ML-DFT-r2SCAN gives Sr2PtAg in P21/m a bandwidth of hyperbolic dispersion of 0.00 eV.

ML-DFT-r2SCAN predicts that Yb4Ru11OsB8 in #12 has a bandwidth of hyperbolic dispersion of 0.00 eV.

ML-DFT-r2SCAN gives Sr2Cu4GeP3 in #115 a bandwidth of hyperbolic dispersion of 0.02 eV.

ML-DFT-r2SCAN gives Zr5In4Ga in #123 a bandwidth of hyperbolic dispersion of 0.00 eV.

ML-DFT-r2SCAN gives Sc2PtInGa4 in #38 a bandwidth of hyperbolic dispersion of 0.00 eV.

ML-DFT-r2SCAN predicts that Y4IrRuPt12 in #23 has a bandwidth of hyperbolic dispersion of 0.00 eV.

ML-DFT-r2SCAN gives Zr2Sc4VCr2Co7 in #160 a bandwidth of hyperbolic dispersion of 0.00 eV.

ML-DFT-r2SCAN gives ScZrFeGe2 in #12 a bandwidth of hyperbolic dispersion of 0.00 eV.

ML-DFT-r2SCAN predicts that Ni3Rh2Ge4 in #12 has a bandwidth of hyperbolic dispersion of 0.00 eV.

ML-DFT-r2SCAN predicts that Ca3MgCu3 in #63 has a bandwidth of hyperbolic dispersion of 0.00 eV.

ML-DFT-r2SCAN gives Sc2CuAg3Fe4 in #115 a bandwidth of hyperbolic dispersion of 0.00 eV.

ML-DFT-r2SCAN predicts that YAu3 in Pmmn has a bandwidth of hyperbolic dispersion of 0.00 eV.

ML-DFT-r2SCAN predicts that Ca4Co3Ge16 in #123 has a bandwidth of hyperbolic dispersion of 0.00 eV.

ML-DFT-r2SCAN gives Si2CuGe in R3m a bandwidth of hyperbolic dispersion of 0.00 eV.

ML-DFT-r2SCAN gives ScPt2Zn3 in #15 a bandwidth of hyperbolic dispersion of 0.00 eV.

ML-DFT-r2SCAN gives Cu2Ir3Sn in P-3m1 a bandwidth of hyperbolic dispersion of 0.00 eV.

ML-DFT-r2SCAN predicts that SrMgIrSn2 in #119 has a bandwidth of hyperbolic dispersion of 0.00 eV.

ML-DFT-r2SCAN predicts that In2Ga3Ni2Sn5Rh in #189 has a bandwidth of hyperbolic dispersion of 0.00 eV.

ML-DFT-r2SCAN gives TiTaMnIr in #99 a bandwidth of hyperbolic dispersion of 0.00 eV.

ML-DFT-r2SCAN gives V3MnAu4 in #25 a bandwidth of hyperbolic dispersion of 0.00 eV.

ML-DFT-r2SCAN gives Li2YMg2O7 in #139 a bandwidth of hyperbolic dispersion of 0.28 eV.

ML-r2SCAN+rVV10 predicts that Ca4Pt in #64 has a bandwidth of hyperbolic dispersion of 0.00 eV.

ML-DFT-r2SCAN predicts that Rh3As2 in Pnma has a bandwidth of hyperbolic dispersion of 0.00 eV.

ML-DFT-r2SCAN gives Sr2Pt4AgIn3 in #115 a bandwidth of hyperbolic dispersion of 0.00 eV.

ML-DFT-r2SCAN predicts that Ta4Fe3Zn2 in Cm has a bandwidth of hyperbolic dispersion of 0.00 eV.

ML-DFT-r2SCAN gives Sc2CrAl in #123 a bandwidth of hyperbolic dispersion of 0.00 eV.

ML-DFT-r2SCAN predicts that SrGe2Ho2B in #123 has a bandwidth of hyperbolic dispersion of 0.00 eV.

ML-DFT-r2SCAN gives PtGa2 in #63 a bandwidth of hyperbolic dispersion of 0.00 eV.

ML-DFT-r2SCAN gives YLa2Pd9 in P63/mmc a bandwidth of hyperbolic dispersion of 0.00 eV.

ML-DFT-r2SCAN gives Bi3Se2S2 in C2/m a bandwidth of hyperbolic dispersion of 0.23 eV.

ML-r2SCAN+rVV10 gives La8Hf6SnTe6As3 in P-3m1 a bandwidth of hyperbolic dispersion of 0.00 eV.

ML-DFT-r2SCAN predicts that Ba4PdZn in I422 has a bandwidth of hyperbolic dispersion of 0.00 eV.